ML estimates for known or invented materials.

glassy MgO/Sc₂O₃-doped SiO₂ (8.5 mol% MgO and 5.8 mol% Sc₂O₃); an ML model of a learned potential; mass density 2.34 g/cm3
glassy Se₅₁Te₂₆Ga₁₈Si₅; an ML model of a learned potential; mass density 4.67 g/cm3
glassy S₆₈Si₃₂; an ML model of a learned potential; mass density 1.79 g/cm3
glassy In₂O₃-doped SiO₂ (4.2 mol% In₂O₃); an ML model of a learned potential; mass density 2.36 g/cm3
glassy S₆₈Sb₂₄Si₈; an ML model of a learned potential; mass density 3.20 g/cm3
amorphous Ta69Sc13Si9Y9 oxide; an ML model of a learned potential; mass density 6.06 g/cm3
glassy Se₆₈Si₂₄Bi₈; an ML model of a learned potential; mass density 3.59 g/cm3
amorphous Si90Mg10 oxynitride with 23% N; an ML model of a learned potential; mass density 2.50 g/cm3
amorphous Si64Al31Ti5 oxide; an ML model of a learned potential; mass density 2.34 g/cm3
glassy Sc₀.₆₁Si₀.₃₉O₁.₄₁N₀.₁₉; an ML model of a learned potential; mass density 3.31 g/cm3
amorphous As18Te5Ga77; an ML model of a learned potential; mass density 4.87 g/cm3
amorphous Mg51Si49 oxynitride with 11% N; an ML model of a learned potential; mass density 2.71 g/cm3